1. interface of sodium niobate with yttrium scandate, (001) orientation, at the in-plane lattice constant of NaTa$_{0.5}$Sb$_{0.5}$O$_{3}$: an ML model of a dielectric-dependent hybrid with spin–orbit coupling (remark: this method failed a lab check) conduction band lineup (YScO$_{3}$ measured from NaNbO$_{3}$) 3.49 eV
2. LaInO3/LaYO3 on KTaO3(001): an ML model of a dielectric-dependent hybrid with spin–orbit coupling (remark: this method failed a lab check) conduction band lineup (LaYO$_{3}$ measured from LaInO$_{3}$) 1.78 eV
3. interface of CaTi$_{0.75}$Sn$_{0.25}$O$_{3}$ with strontium stannate, (001) orientation, at the in-plane lattice constant of SrZr$_{0.75}$Ge$_{0.25}$O$_{3}$: an ML model of a dielectric-dependent hybrid with spin–orbit coupling (remark: this method failed a lab check) conduction band lineup (SrSnO$_{3}$ measured from CaSn$_{0.25}$Ti$_{0.75}$O$_{3}$) -0.22 eV
4. interface of K$_{0.5}$Na$_{0.5}$Nb$_{0.75}$Sb$_{0.25}$O$_{3}$ with Y$_{0.5}$La$_{0.5}$ScO$_{3}$, (001) orientation, at the in-plane lattice constant of KNbO$_{3}$: an ML model of a dielectric-dependent hybrid with spin–orbit coupling (remark: this method failed a lab check) conduction band lineup (La$_{0.5}$Y$_{0.5}$ScO$_{3}$ measured from K$_{0.5}$Na$_{0.5}$Nb$_{0.75}$Sb$_{0.25}$O$_{3}$) 3.18 eV
5. interface of La$_{0.5}$Y$_{0.5}$Sc$_{0.25}$In$_{0.75}$O$_{3}$ with lanthanum scandate, (001) orientation, at the in-plane lattice constant of SrHfO$_{3}$: an ML model of a dielectric-dependent hybrid with spin–orbit coupling (remark: this method failed a lab check) conduction band lineup (LaScO$_{3}$ measured from La$_{0.5}$Y$_{0.5}$Sc$_{0.25}$In$_{0.75}$O$_{3}$) 0.75 eV
6. interface of β-Ga$_{0.5}$Al$_{1.5}$O$_{3}$ with β-Ga$_{0.75}$Al$_{1.25}$O$_{3}$, (001) orientation, at the in-plane lattice constant of β-Al$_{0.25}$Ga$_{1.75}$O$_{3}$: an ML model of a dielectric-dependent hybrid with spin–orbit coupling (remark: this method failed a lab check) conduction band lineup (β-Al$_{1.25}$Ga$_{0.75}$O$_{3}$ measured from β-Al$_{1.5}$Ga$_{0.5}$O$_{3}$) -0.18 eV
7. interface of KNb$_{0.25}$Ta$_{0.75}$O$_{3}$ with strontium hafnate, (001) orientation, at the in-plane lattice constant of KTaO$_{3}$: an ML model of a dielectric-dependent hybrid with spin–orbit coupling (remark: this method failed a lab check) conduction band lineup (SrHfO$_{3}$ measured from KTa$_{0.75}$Nb$_{0.25}$O$_{3}$) 2.64 eV
8. interface of β-AlGaO$_{3}$ with β-Al$_{0.5}$In$_{0.25}$Ga$_{1.25}$O$_{3}$, (010) orientation, at the in-plane lattice constant of β-Al$_{1.25}$In$_{0.5}$Ga$_{0.25}$O$_{3}$: an ML model of a dielectric-dependent hybrid with spin–orbit coupling (remark: this method failed a lab check) conduction band lineup (β-Al$_{0.5}$In$_{0.25}$Ga$_{1.25}$O$_{3}$ measured from β-AlGaO$_{3}$) -0.84 eV